Estimates, from a fitted model

Columns: ML-estimated heat conductivity [W/(m K)]; ML-estimated modulus of rigidity [GPa]
CeOSbS2 is 0.91, 30
In<sub>4</sub>SrSe<sub>7</sub> is 0.70, 16
Sn<sub>2</sub>KCl<sub>5</sub> is 0.63, 9
ZnLi<sub>2</sub>O<sub>2</sub> is 7.8, 55
BeSiAs2 is 63, 60
Cs0.9Na0.1O2 is 0.76, 6.3
Pd<sub>6</sub>Tl<sub>9</sub>Sm is 15.5, 28
HgBa<sub>2</sub>Se<sub>3</sub> is 0.60, 19
Al<sub>2</sub>Ca<sub>5</sub>Se<sub>6</sub> is 1.90, 29
PS<sub>2</sub> is 4.19, 9
Cu<sub>2</sub>Be<sub>3</sub>K<sub>2</sub>F<sub>12</sub> is 2.07, 21
ZnSe<sub>4</sub>Ir<sub>2</sub> is 4.11, 40
Ca<sub>0.7</sub>Sr<sub>0.3</sub>F<sub>2</sub> is 4.05, 39
CaNiTm is 20.9, 17
NaSO3I [C2/m] is 1.50, 9
Ca<sub>0.25</sub>Sr<sub>0.75</sub>MgTiO<sub>4</sub> is 2.38, 90
MgCaGe<sub>2</sub>O<sub>6</sub> is 5.4, 62
Yb3Ga5O12 is 5.9, 80
PdNiPr is 20.3, 33
Co<sub>3</sub>Se<sub>2</sub>Br<sub>5</sub> is 1.52, 11
BeAl<sub>1.97</sub>Cr<sub>0.03</sub>O<sub>4</sub> [No. 62] is 26.9, 160
Ba<sub>0.74</sub>TeHg<sub>0.26</sub> is 0.70, 16
HoSm<sub>2</sub>O<sub>3</sub>F<sub>3</sub> is 2.84, 66
TbFe2CO6 is 3.42, 54
Lu<sub>2</sub>Se<sub>3</sub> (lutetium(III) selenide) is 3.08, 29
Sr<sub>3</sub>GeS<sub>5</sub> is 1.18, 23
SrPH<sub>3</sub>O<sub>5</sub> [No. 60] is 1.29, 24
Co<sub>2</sub>Se<sub>3</sub> (cobalt(III) selenide) is 2.59, 45
Cd<sub>0.33</sub>Hg<sub>0.67</sub>Te is 0.97, 15
BaFPbBiS3 is 0.71, 22
IrNbBa<sub>2</sub>O<sub>6</sub> is 3.57, 80